H2N4O4P4Sn [P-1]
functional: ML-DFT (r2SCAN)
phonon free energy Fph(200 K): 121.1 meV per atom

AsCaGeP [Pca21]
functional: ML-r2SCAN+rVV10
phonon free energy Fph(200 K): 13.2 meV per atom

Au7InP2Se10 [P21]
functional: ML-DFT (r2SCAN)
phonon free energy Fph(200 K): -8.8 meV per atom

sodium metaborate [R-3c]
functional: ML-DFT (r2SCAN)
phonon free energy Fph(200 K): 88.2 meV per atom

F6LaMn [P4/nmm]
functional: ML-r2SCAN+U
phonon free energy Fph(200 K): 28.4 meV per atom

BeCO3 [P21/m]
functional: ML-DFT (r2SCAN)
phonon free energy Fph(200 K): 120.9 meV per atom

Ge2MgMnO6 [C2/c]
functional: ML-r2SCAN+U
phonon free energy Fph(200 K): 64.3 meV per atom

DyRbSe2 [R-3m]
functional: ML-r2SCAN+rVV10
phonon free energy Fph(200 K): -13.3 meV per atom

IrO6Sr3 [R-3]
functional: ML-DFT (r2SCAN)
phonon free energy Fph(200 K): 42.3 meV per atom

CoO4Sb2 [P42/m]
functional: ML-r2SCAN+U
phonon free energy Fph(200 K): 42.0 meV per atom

HO5SeSm [P21/c]
functional: ML-DFT (r2SCAN)
phonon free energy Fph(200 K): 90.2 meV per atom

TlNbO2F2 [Pc]
functional: ML-DFT (r2SCAN)
phonon free energy Fph(200 K): 28.1 meV per atom

AsCdPSn [Cc]
functional: ML-r2SCAN+rVV10
phonon free energy Fph(200 K): 3.6 meV per atom

PdSnTi [F-43m]
functional: ML-DFT (r2SCAN)
phonon free energy Fph(200 K): 9.8 meV per atom

HfMg6O8 [Fm-3m]
functional: ML-DFT (r2SCAN)
phonon free energy Fph(200 K): 62.4 meV per atom

TiIrP [F-43m]
functional: ML-DFT (r2SCAN)
phonon free energy Fph(200 K): 29.8 meV per atom